Approximate values from a learned model for known or invented materials.

Calculations on ZrGe on AlGaSb2(001) with ML-r2SCAN with HSE06 band edges (remark: this method failed a lab check) yield an electron barrier of 0.45 eV.